Estimates, from a fitted model

Columns: ML-estimated thermal conductivity k [W/(m K)]; ML-estimated Debye temperature [K]; ML-estimated volume per atom [Å^3]
Zn$_3$O$_2$ = 3.5, 360, 12.6
Tm$_2$Mn$_3$Sb$_2$As = 3.1, 250, 21
Pb$_{0.75}$SSn$_{0.25}$ = 0.65, 200, 26
IrPt2PbO7 = 7.9, 330, 12.2
KBeP = 12, 440, 21
Mg$_{1.96}$Zn$_{0.04}$Si = 5.5, 560, 21
ZrAsRh = 6.2, 370, 16.3
Sm$_{1.5}$Nd$_{3.5}$Br$_{11}$ = 0.57, 160, 31
Gd1.8Al0.2Si2O7 = 3.0, 490, 12.4
Ba$_2$NiGe$_2$O$_6$F$_2$ = 1.8, 350, 15.2
Mg$_8$SiSn$_3$ = 3.8, 390, 25
Sr3.6Ce0.4Bi3 = 0.75, 170, 37
NaBiSeO = 0.9, 210, 21
Ir$_3$Se$_8$ = 4.9, 280, 19.6
Hg$_{0.2}$Be$_{0.8}$Se = 2.9, 300, 19.0
CuCl$_{1.8}$Br$_{0.2}$ = 1.4, 170, 22
Yb$_2$Zr$_2$S$_7$ = 1.3, 290, 22
NbNiSb = 7.7, 300, 17.7
LiAlS$_2$ = 10, 420, 19.7
Cu$_{0.02}$Hg$_{0.98}$Br$_2$ = 0.58, 100, 32
Al$_2$GeO$_5$ = 8, 720, 10.7
Mn$_3$Ge$_2$Te$_6$ = 1.6, 160, 28
MgSnSb$_2$ = 4.0, 220, 34
BaCu$_4$P$_2$ = 16, 290, 17.0